Neural-network predictions for possibly hypothetical materials

Compound	Space group	System	Theory	IP [eV]
MgSc₂Se₄	P2₁/c	(010) slab, from the bulk band edges	ML-HSE	6.1